# Learned estimates of DFT results for materials that may not exist

Formula	Space group	Method	Result
IrPd3Rh2SeO6	Cmm2	ML-r2SCAN	transverse wave speed cT 2.31 km s⁻¹
Al4 Mo2 Nb1 Se2	R3m	ML-r2SCAN+rVV10	Ranganathan–Ostoja-Starzewski anisotropy index 2.10